Machine-learning estimates, not calculations

We ran estimated hybrid DFT (HSE06) on a complex of the F interstitial and a substitutional Li impurity at the Ga site in monoclinic gallium oxide (remark: shallow levels aren't counted) and found that its transition level above valence band (-1/-2) is 2.19 eV.
When a complex of a substitutional Se impurity at the O site and a substitutional Ag impurity at the Al site in θ-alumina in C2/m, monoclinic is calculated with ML-hybrid DFT (HSE06) (remark: shallow levels aren't counted), the transition level above valence band (+3/+2) is 0.6 eV.
When a complex of the Cu interstitial and a substitutional La impurity at the Zr site in monoclinic zirconia is calculated with ML-hybrid DFT (HSE06), the binding energy (positive if they attract) (La_Zr(-1) + Cu_i(-1) → La_Zr–Cu_i(-2)) is 0.17 eV.
We ran ML-predicted DFT (r2SCAN) on Ta_i diffusion in tin dioxide in P42/mnm, tetragonal (rutile, +1 charge state) and found that its migration barrier is 1.45 eV.
We ran ML-estimated hybrid DFT (HSE06) on a complex of a substitutional Sc impurity at the B site and a substitutional Ga impurity at the B site in hexagonal boron nitride and found that its binding energy (positive if they attract) (Fermi level at mid-gap) is -0.01 eV.
We ran estimated hybrid DFT (HSE06) on In on Hf's site next to Re on Hf's site in monoclinic HfO2 in P21/c (remark: shallow levels aren't counted) and found that its transition level above valence band (+1/0) is 2.82 eV.
When a complex of a substitutional vanadium impurity at the Si site and a substitutional S impurity at the Si site in 4H-silicon carbide is calculated with estimated hybrid DFT (HSE06) (remark: shallow levels aren't counted), the transition level above valence band (+2/+1) is 1.05 eV.
We ran ML-hybrid DFT (HSE06) on a complex of a native O interstitial and a substitutional Ba impurity at the Zr site in HZO in Pc, monoclinic (ordered alloy) and found that its binding energy (positive if they attract) (Fermi level at mid-gap) is 0.37 eV.
When a complex of the Mn interstitial and a substitutional vanadium atom in diamond (carbon) is calculated with ML-hybrid DFT (HSE06), the binding energy (positive if they attract) (vanadium_C(+1) + Mn_i(+2) → vanadium_C–Mn_i(+3)) is -0.31 eV.
We ran ML-hybrid DFT (HSE06) on a complex of the K interstitial and a substitutional K impurity at the In site in bixbyite indium oxide in Ia-3, cubic and found that its binding energy (positive if they attract) (Fermi level at mid-gap) is 1.09 eV.
We ran ML-predicted hybrid DFT (HSE06) on a complex of a native N interstitial and a substitutional Ta impurity at the Al site in w-aluminum nitride (remark: shallow levels aren't counted) and found that its transition level above valence band (-2/-3) is 5.6 eV.
When a complex of the Fe interstitial and a substitutional Si impurity at the La site in hexagonal lanthanum oxide in P-3m1, trigonal is calculated with ML-predicted hybrid DFT (HSE06) (remark: shallow levels aren't counted), the transition level below conduction band (+2/+1) is 2.11 eV.
We ran surrogate hybrid DFT (HSE06) on a complex of the F interstitial and a substitutional Sr impurity at the Ga site in wurtzite gallium nitride in P63mc, hexagonal and found that its binding energy (positive if they attract) (Sr_Ga(-1) + F_i(+1) → Sr_Ga–F_i(0)) is 1.26 eV.
When a complex of a substitutional Zn impurity at the W site and a substitutional Cl impurity at the Se site in 2H-tungsten diselenide is calculated with ML-predicted hybrid DFT (HSE06), the binding energy (positive if they attract) (between neutral defects) is 2.19 eV.
We ran surrogate hybrid DFT (HSE06) on Ga on Ge's site next to interstitial Cr in α-quartz GeO2 in P3121 (remark: shallow levels aren't counted) and found that its transition level below conduction band (+1/0) is 1.42 eV.
When a complex of the H interstitial and a substitutional Li impurity at the Si site in beta-silicon nitride in P63/m, hexagonal is calculated with ML-hybrid DFT (HSE06), the binding energy (positive if they attract) (between neutral defects) is 4.99 eV.